Task: estimate the ML-DFT-r2SCAN result for cubic Ce2RuNi intermetallic (space group No. 225).
Answer: shear modulus G 22 GPa